## SrLaTlCuO5 (Pmmm)
ML-r2SCAN results
energy width ΔE of the hyperbolic window: 0.36 eV

## Cu₆PtAuBa₂ (R3̄m)
ML-r2SCAN results
energy width ΔE of the hyperbolic window: 0.00 eV

## MoNb₂B₆ (P6/mmm)
ML-r2SCAN results
energy width ΔE of the hyperbolic window: 0.00 eV

## Zn₉Ni₂La₃ (Immm)
ML-r2SCAN results
energy width ΔE of the hyperbolic window: 0.00 eV